Properties predicted by machine learning for possibly hypothetical materials (not simulated directly):

| Compound | Symmetry | Theory | Electronic permittivity |
|---|---|---|---|
| NiCoO3 | P-1 | ML-HSE06 | 8.6 |